Values estimated by a neural network for materials that may not exist (not first-principles results)

ML-r²SCAN+rVV10 with HSE06 band edges run on Pm-3m TbHg(110) on I41/amd ThCl4(101) (remark: this method failed a lab check; 4f levels left out) finished: Φ_Bn = 0.63 eV
ML-r²SCAN+rVV10 with HSE06 band edges run on AuSn₄(010) (Ccce)/KI(100) (Fm-3m) interface (remark: this method failed a lab check) finished: Φ_Bn = 2.52 eV
ML-r²SCAN+rVV10 with HSE06 band edges run on Ti₅Si₃(0001) (P6₃/mcm)/CaMg₂Sb₂(0001) (P-3m1) interface (remark: this method failed a lab check) finished: Φ_Bn = 0.37 eV
ML-r²SCAN+rVV10 with HSE06 band edges run on P4/mmm FePt(001) on Fd-3m MgRh2O4(110) (remark: this method failed a lab check) finished: Φ_Bn = 1.54 eV
ML-r²SCAN+rVV10 with HSE06 band edges run on Pt₃Ge(101) (I4/mcm)/LiCoO₂(0001) (R-3m) interface (remark: this method failed a lab check) finished: Φ_Bn = 2.37 eV
ML-r²SCAN+rVV10 with HSE06 band edges run on Nb₂C(100) (Pnma)/MgO(100) (Fm-3m) interface (remark: this method failed a lab check) finished: Φ_Bn = 2.30 eV
ML-r²SCAN+rVV10 with HSE06 band edges run on YPd₃(100) (Pm-3m)/Al₂O₃(01-12) (R-3c) interface, coincidence cell 4 (remark: this method failed a lab check) finished: Φ_Bn = 3.94 eV
ML-r²SCAN+rVV10 with HSE06 band edges run on WC(10-10) (P-6m2)/AlGaAs₂(100) (P-4m2) [zincblende (110)] interface (remark: this method failed a lab check) finished: Φ_Bn = 0.46 eV
ML-r²SCAN+rVV10 with HSE06 band edges run on CrB₄(101) (Pnnm)/WO₃(001) (P4/nmm) interface (remark: this method failed a lab check) finished: Φ_Bn = -0.81 eV
ML-r²SCAN+rVV10 with HSE06 band edges run on P63/mmc Sr(0001) on P63mc AlN(0001)B, fit 2 (remark: this method failed a lab check) finished: Φ_Bn = 2.19 eV
ML-r²SCAN+rVV10 with HSE06 band edges run on WC(10-10) (P-6m2)/SrMnO₃(100) (Pm-3m) interface (remark: this method failed a lab check) finished: Φ_Bn = 0.32 eV
ML-r²SCAN+rVV10 with HSE06 band edges run on CrB₄(101) (Pnnm)/Ta₂O₅(100) (C2/c) interface (remark: this method failed a lab check) finished: Φ_Bn = 0.71 eV